ML estimates for known or invented materials:

## Sr₂SiO₃Cl₂ in I4/m
ML-r2SCAN shifted to the HSE06 gap results
estimated absorption edge offset above E_g: 0.38 eV